According to ML-DFT (r2SCAN), Ba2Mn5AlInIr (P1) has an estimated electronic band gap of 0.00 eV.
According to ML-DFT (r2SCAN), the (100) face of Ta2O5 (tantalum pentoxide) (C2/c, #15) (from the bulk band edges) has an ionization potential (IP) of 8.17 eV.
At the ML-DFT (r2SCAN) level, V10As2C5N3 (Cmcm) shows a bulk resistivity at room temperature of 74 μΩ cm.
At the ML-r²SCAN with HSE06 band edges level, YGa6/O-terminated diamond (110) (remark: this method failed a lab check) shows an n-type Schottky barrier height of 3.88 eV.
At the ML-r²SCAN+U level, a neutral Ti vacancy in Cd14Ti13O38H3(OH) (Pm) (Ti-rich) shows a formation enthalpy of 3.67 eV.
At the ML-DFT (r2SCAN) level, GaTi2SiN5 (C2/m, #12) shows an estimated electronic band gap of 0.69 eV.
According to ML-r²SCAN and r²SCAN+rVV10, KNa2ScBr6 (R-3m, #166) has an electronic dielectric constant of 2.86.
According to ML-r²SCAN with HSE06's shift, amorphous Si22La7.4Ta4.4O66.2 (remark: a learned potential made the glass; this method failed a lab check) has an estimated Eg (Tauc) of 5.72 eV.
According to ML-r²SCAN+rVV10, Ag2BMoNb6 (P2_1/m, #11) has an estimated electronic band gap of 0.00 eV.
According to ML-DFT (r2SCAN), YMnFeSn2 (I-4m2, #119) has an ωp of 2.05 eV.
At the ML-DFT (r2SCAN) level, MnPdPt(001) surface (I4/mmm, #139) shows a work function Φ of 4.86 eV.
According to ML-r²SCAN+rVV10 with HSE06 band edges, 1L-α-In2Se3 (tetrahedral In down) supported on Co (0001) (remark: this method failed a lab check) has an n-type Schottky barrier height of 0.14 eV.
According to ML-DFT (r2SCAN), Zr12PdB8Sb8 (R-3m, #166) has a K0 of 122 GPa.
According to ML-r²SCAN+rVV10, monolayer MoTe2 on TiS2 has an unrelaxed work of separation W_sep of 0.32 J m-2.
According to ML-r²SCAN+rVV10, Sr2OAtCl (C2/m, #12) has an effective hole mass of 3.6 m_e.
At the ML-r²SCAN+rVV10 level, Cd7In32TcS24(011) surface (P1, #1) shows a surface formation energy of 0.47 J m-2.
According to ML-DFT (r2SCAN), Pd with Sc in solid solution (650 K) has a ΔG_seg at grain boundaries of -0.06 eV.
According to ML-DFT (r2SCAN), amorphous indium-tin-tellurium-selenium (10 at.% In, 7 at.% Sn, 32 at.% Te and 51 at.% Se) (remark: a learned potential made the glass) has an ε(0) of 22.9.
At the ML-r²SCAN+rVV10 level, amorphous Ti20.78Nb6.17Si4.55La0.97O67.53 (remark: a learned potential made the glass) shows a density (d) of 3.91 g/cm3.
At the ML-DFT (r2SCAN) level, SrFe3CuGe3Ir (I-4m2, #119) shows an estimated electronic band gap of 0.00 eV.
According to ML-HSE06+SOC, the AlGaAs (Al fraction 0.75)/GaAsSb (Sb fraction 0.9375) heterojunction (substrate: GaP(001)) (remark: this method failed a lab check) has a VBO (Al0.75Ga0.25As relative to GaAs0.0625Sb0.9375) of -1.59 eV.
According to ML-DFT (r2SCAN), Ni3Bi on amorphous HfO2 (remark: a learned potential made the glass) has an unrelaxed work of separation of 0.32 J m-2.
According to ML-r²SCAN with HSE06 band edges, the N_O defect in Ag2CdO4 (I4_1/a, #88) (remark: further charges may be stable) has a charge-state transition level (0/1-) referenced to the VBM of 2.11 eV.
According to ML-DFT (r2SCAN), LaZn2CN2 (P-3m1) has an E_f of -0.44 eV atom⁻¹.